Predictions of a model fitted to DFT for known or invented materials (not calculations).

We ran ML-DFT-r2SCAN on the orthorhombic In3AuCdAlAs3(3 0 1) surface (C2221) and found that its surface energy is 0.57 J/m2.